These calculated values have been blurred a little, so none is exact

Compound  Symmetry  System  Method  Remark  Result
Ga1 N1  -  substitutional Al on the Ga site paired with a F interstitial (Al$_{\mathrm{Ga}}$–F$_{\mathrm{i}}$)  approximate HSE06  Al_Ga–F_i can rearrange into a lower defect; F_i can rearrange into a lower defect  E$_b$ (positive means attraction) for (Al$_{\mathrm{Ga}}$–F$_{\mathrm{i}}$)$^{-}$ formed from Al$_{\mathrm{Ga}}^{0}$ + F$_{\mathrm{i}}^{-}$ -0.09 eV
Al1 N1  -  substitutional Hf on the Al site paired with substitutional Si on the Al site (HfAl–SiAl)  approximate HSE06  -  E$_b$ (positive means attraction) for (Hf$_{\mathrm{Al}}$–Si$_{\mathrm{Al}}$)$^{0}$ formed from Hf$_{\mathrm{Al}}^{-}$ + Si$_{\mathrm{Al}}^{+}$ 0.62 eV
m-HfO$_2$  -  substitutional Ca on the Hf site paired with substitutional Y on the Hf site (CaHf–YHf)  approximate HSE06  the host may rearrange around Ca_Hf–Y_Hf(-1)  (3−/−) charge transition level above the VBM 1.66 eV
alpha-Al$_2$O$_3$  -  substitutional Ca on the Al site paired with substitutional Zn on the Al site (CaAl–ZnAl)  approximate HSE06  the host may rearrange around Ca_Al–Zn_Al(+2); the host may rearrange around Ca_Al–Zn_Al(+1)  (+/2+) charge transition level above the VBM 0.23 eV
α-quartz SiO$_2$  -  v$_{\mathrm{O}}$-mediated N$_{\mathrm{O}}$ diffusion, q = +1  approximate HSE06  r2SCAN's barrier changed by -0.33 eV from the smaller supercell to the larger, so it may not be converged in the cell's size; In r2SCAN a form with the empty site further from the guest, or the host further rearranged, lies up to 1.1 eV below the lowest compact form; The r2SCAN search in 72 sites also met a path whose top is at only about 3.4 eV  migration barrier in all three dimensions 4.12 eV
Si  -  As at a substitutional site paired with Zn at a substitutional site (AsSi–ZnSi)  approximate HSE06  -  E$_b$ (positive means attraction) for (As$_{\mathrm{Si}}$–Zn$_{\mathrm{Si}}$)$^{-}$ formed from As$_{\mathrm{Si}}^{+}$ + Zn$_{\mathrm{Si}}^{2-}$ 1.33 eV
orthorhombic Si$_2$N$_2$O  -  interstitial Pd (Pd$_{\mathrm{i}}$) diffusion, q = 0  approximate r2SCAN  -  migration barrier height along [0 0 1] 0.43 eV
Hf1 O4 Zr1  Pc  substitutional Sc on the Hf site paired with substitutional W on the Hf site (ScHf–WHf), an ordered alloy  approximate HSE06  -  (+/2+) charge transition level below the CBM 4.63 eV
4H-SiC  P6$_3$mc  substitutional S on the C site paired with antisite Si on the C sublattice (SC–SiC)  approximate HSE06  -  (+/2+) charge transition level above the VBM 2.69 eV
Rh  Fm-3m  B migration by the interstitial mechanism, fcc  approximate r2SCAN  -  migration barrier in all three dimensions 2.25 eV
baddeleyite (ZrO$_2$)  -  substitutional La on the Zr site paired with substitutional N on the O site (LaZr–NO)  approximate HSE06  -  E$_b$ (positive means attraction) for (La$_{\mathrm{Zr}}$–N$_{\mathrm{O}}$)$^{2-}$ formed from La$_{\mathrm{Zr}}^{-}$ + N$_{\mathrm{O}}^{-}$ -0.48 eV
zircon-type HfSiO$_4$  -  antisite Si on the Hf sublattice paired with a missing O atom (SiHf–VO)  approximate HSE06  -  E$_b$ (positive means attraction) for (Si$_{\mathrm{Hf}}$–v$_{\mathrm{O}}$)$^{2+}$ formed from Si$_{\mathrm{Hf}}^{0}$ + v$_{\mathrm{O}}^{2+}$ 1.3 eV
hexagonal La$_2$O$_3$  -  interstitial Zr (Zr$_{\mathrm{i}}$) diffusion, q = +4  approximate HSE06  -  migration energy in the (0 0 1) plane 1.22 eV
As1 Ga1  -  antisite Ga on the As sublattice paired with substitutional S on the As site (GaAs–SAs)  approximate HSE06  -  E$_b$ (positive means attraction) for (Ga$_{\mathrm{As}}$–S$_{\mathrm{As}}$)$^{+}$ formed from Ga$_{\mathrm{As}}^{0}$ + S$_{\mathrm{As}}^{+}$ 0.28 eV
beta-Si3N4  P63/m  O on N's site next to interstitial H  approximate HSE06  the host may rearrange around O_N–H_i(-4); some electrons of O_N–H_i(-4) may be the host's own; O_N–H_i(-4) may not be converged; the host may rearrange around O_N(-3); some electrons of O_N(-3) may be the host's own  E$_b$ (positive means attraction) for (O$_{\mathrm{N}}$–H$_{\mathrm{i}}$)$^{4-}$ formed from O$_{\mathrm{N}}^{3-}$ + H$_{\mathrm{i}}^{-}$ -0.59 eV